Estimates, from a fitted model

Columns: ML-estimated Debye temperature [K]; ML-estimated energy of formation [eV/atom]; ML-estimated average atomic volume [Å^3]
TaGeNi$_{2}$: 231 -0.40 13.05
BaSi2Ir3: 320 -0.77 17.54
YMnNi: 287 -0.28 17.96
FePt$_{2}$Te$_{2}$ [P2$_{1}$/m]: 181 -0.28 19.90
Hf$_{3}$ZrO$_{6}$: 433 -3.40 12.51
Hf0.08Zr0.92As1.58Te0.39: 341 -0.98 20.3
Na$_{2}$O$_{3}$: 402 -1.07 12.95
In$_{3}$Bi: 106 -0.06 27.8
NiC2 [Pmmn]: 632 0.33 8.45
Ag$_{0.6}$Ir$_{0.4}$Te$_{2}$: 170 -0.18 25.9
SrAgTe: 200 -1.10 29.2
Mo$_{5}$Si$_{2.07}$P$_{0.93}$: 450 -0.43 14.04
Ga4Hg2S8TeSn: 226 -0.66 24.2
YPd$_{4}$As$_{2}$: 238 -0.78 16.80
Gd$_{2}$Mg$_{3}$Ge$_{3}$O$_{12}$: 475 -2.84 12.04
Sr$_{2}$Mg$_{2}$NiAs$_{2}$O$_{2}$: 291 -1.77 18.21
S$_{0.998}$Fe$_{0.002}$O$_{2}$: 190 -1.14 18.22
Co$_{6}$Ga$_{4.9}$Cu$_{0.1}$Al: 448 -0.36 11.88
GeS$_{0.03}$Se$_{0.97}$: 222 -0.28 22.9
SrCoSb: 248 -0.58 25.2
Cr$_{0.81}$Ru$_{0.19}$ [Pm$\bar{3}$n]: 504 0.06 12.47
W$_{0.6}$Re$_{0.4}$: 362 0.00 15.32
SrAgN: 272 -0.40 19.67
LiLaTe$_{2}$: 195 -1.54 30.8
GeLu$_{2}$Pd$_{2}$: 222 -0.98 19.22
Sb$_{2}$Se$_{2.7}$S$_{0.3}$: 177 -0.26 26.8
Pr$_{4}$RhCd [F$\bar{4}$3m]: 166 -0.43 28.7
V3CrS6 [P6322]: 418 -1.10 16.27
V4Pd3Te16 [C2/m]: 162 -0.32 25.6
W$_{0.96}$Ti$_{0.04}$Si$_{4.2}$: 612 -0.21 14.07
InSnWO6: 459 -2.01 12.04
LaCoSb: 247 -0.76 23.3